Machine-learning estimates, not calculations

At the surrogate r2SCAN+rVV10 level, a CoGa3(001)/Zn2SnO4(001) [spinel (100)] junction (remark: this method failed a lab check: work of separation) shows an interface separation energy of 2.02 J/m2.